TiHf7 (Fm-3m) | ML-DFT-r2SCAN | shear sound velocity 2.0 km s⁻¹
Mg2NiRhO6 (Fm-3m, no. 225) | ML-r²SCAN+U | shear sound velocity 3.7 km s⁻¹
LuSi2Ni2Ge (P6/mmm, no. 191) | ML-DFT-r2SCAN | shear sound velocity 3.0 km s⁻¹
BaCu2P2Se6 (P-1, no. 2) | ML-r²SCAN+rVV10 | shear sound velocity 1.6 km s⁻¹
ordered Sr2.625Ca0.375LaMg2 (P4/mmm, no. 123) | ML-DFT-r2SCAN | shear sound velocity 2.0 km s⁻¹
CaCu2Pd5 (Immm, no. 71) | ML-DFT-r2SCAN | shear sound velocity 2.1 km s⁻¹
Cs4CrCd4In3S12 (Cmcm) | ML-r²SCAN+rVV10 | shear sound velocity 1.9 km s⁻¹
Cd7Cu14Ge8Se28S (Pnma, no. 62) | ML-r²SCAN+rVV10 | shear sound velocity 2.0 km s⁻¹
ZrSc3CuPd3 (Pmmm) | ML-DFT-r2SCAN | shear sound velocity 2.3 km s⁻¹
Sr2Pd2Ga (Fdd2, no. 43) | ML-DFT-r2SCAN | shear sound velocity 1.9 km s⁻¹
MgHfMoO6 (R3, no. 146) | ML-DFT-r2SCAN | shear sound velocity 3.4 km s⁻¹
OMoGa (Cmcm) | ML-DFT-r2SCAN | shear sound velocity 3.2 km s⁻¹
NbZnSe4 (P-6m2, no. 187) | ML-r²SCAN+rVV10 | shear sound velocity 1.7 km s⁻¹
C10H8BrTa3O2 (P-1, no. 2) | ML-r²SCAN+rVV10 | shear sound velocity 1.5 km s⁻¹
Sc3Bi2S2 (R-3m, no. 166) | ML-DFT-r2SCAN | shear sound velocity 2.0 km s⁻¹
Er2CoCu3SbN3 (I4/mmm, no. 139) | ML-DFT-r2SCAN | shear sound velocity 2.7 km s⁻¹
Ca4TaAsS2 (P2/m) | ML-r²SCAN+rVV10 | shear sound velocity 3.0 km s⁻¹
ZnAgPt4 (F-43m) | ML-DFT-r2SCAN | shear sound velocity 2.0 km s⁻¹
ordered SrNi2Ge1.5Si0.5 (P-4m2, no. 115) | ML-DFT-r2SCAN | shear sound velocity 2.7 km s⁻¹
PdZnP (P213) | ML-DFT-r2SCAN | shear sound velocity 1.9 km s⁻¹
Ca6Ge2O (Fm-3m, no. 225) | ML-DFT-r2SCAN | shear sound velocity 3.7 km s⁻¹
Ca4HgPdC3O12 (P1, no. 1) | ML-DFT-r2SCAN | shear sound velocity 2.5 km s⁻¹
LaCo8P4 (I4/m, no. 87) | ML-DFT-r2SCAN | shear sound velocity 3.5 km s⁻¹
Ba6FeCu (R-3) | ML-DFT-r2SCAN | shear sound velocity 1.3 km s⁻¹
Mn3Pt4Ga (I4/mmm, no. 139) | ML-DFT-r2SCAN | shear sound velocity 2.4 km s⁻¹
Mg8ScCo12Ir3 (Pc) | ML-DFT-r2SCAN | shear sound velocity 2.7 km s⁻¹
Y3In3Fe2Se2O9 (I4/mmm, no. 139) | ML-DFT-r2SCAN | shear sound velocity 2.8 km s⁻¹
Y12PoBi2Te3As6 (Im-3, no. 204) | ML-DFT-r2SCAN | shear sound velocity 2.6 km s⁻¹
ScRh4ZnAl2 (P4/mmm, no. 123) | ML-DFT-r2SCAN | shear sound velocity 3.4 km s⁻¹
Ca2LaInTe5 (Cmc2_1, no. 36) | ML-r²SCAN+rVV10 | shear sound velocity 1.8 km s⁻¹
Ta2W2O11 (R-3m) | ML-r²SCAN+rVV10 | shear sound velocity 2.0 km s⁻¹
U2Re2N3 (C2/m, no. 12) | ML-DFT-r2SCAN | shear sound velocity 2.7 km s⁻¹